YTiCu4Zn2 [P4/mmm] was studied in ML-r2SCAN, where its lightness (L*) equals 73.4.
Within ML-HSE06, MoNO4 [No. 20] is found to have a birefringence of 0.320.
Mg2Ti3Cd2S10 [P-3m1] (at 300 K) was studied in ML-r²SCAN+rVV10, where its κ-weighted median phonon relaxation time equals 9.2 ps.
Within ML-r²SCAN+rVV10 and r²SCAN, the calcium lanthanum lithium telluride CaLaLiTe3 [No. 11] is found to have a hole polaron binding energy of 35 meV.
the lead chromium selenide PbCr2Se4 [No. 227] was studied in ML-r²SCAN+rVV10, where its crystallographic density Dx equals 6.06 g/cm^3.
KBe3H5N4 [No. 3] was studied in ML-HSE06, where its refr. index equals 1.70.
Y2HgSnO6 [R3] (at 300 K) was studied in ML-r2SCAN, where its phonon frequency below which 50% of the heat is carried equals 44.3 cm⁻¹.
A Be-on-S antisite defect (Be_S) in magnesium beryllium sulfide MgBe3S4 [No. 215] was studied in ML-HSE06 (remark: further charges may be stable), where its E_CBM - E(0/−1) equals 0.68 eV.
Within ML-r2SCAN, Ga2Ag7 [P63/mmc] is found to have a density of states at the Fermi level of 0.286 per eV per atom.
the francium sodium scandium fluoride Fr2NaScF6 [No. 225] was studied in ML-r²SCAN shifted to the HSE06 gap, where its n(589 nm) equals 1.56.
Pt6In2As [Imm2] was studied in ML-r2SCAN, where its reflectivity at 650 nm equals 59.9 %.
the scandium gallium silicide Sc3Ga2Si4 [No. 12] was studied in ML-r2SCAN, where its elastic constant C11 equals 172 GPa.
the lanthanum manganese selenide La3MnSe2 [No. 71] was studied in ML-r²SCAN+rVV10, where its elastic constant C13 equals 43 GPa.
YbZn2Al8 [Pbam] was studied in ML-r2SCAN, where its interband imaginary permittivity ε″ at 1.5 eV equals 47.4.
Within ML-r2SCAN, the sodium copper oxide NaCuO2 [No. 12] (calculated at 300 K) is found to have a ρc_v of 2.85 MJ/(m³ K).
ThGe2Br2 [No. 12] was studied in ML-r²SCAN+SOC, where its valence-band spin splitting Δv equals 0.00 meV.